Rough figures, taken from calculations and perturbed at random

formula	system	functional	transition level ε(2+/+) measured down from the CBM [eV]
A-type lanthanum oxide	substitutional fluorine on the oxygen site adjacent to the oxygen vacancy	approximate HSE	1.07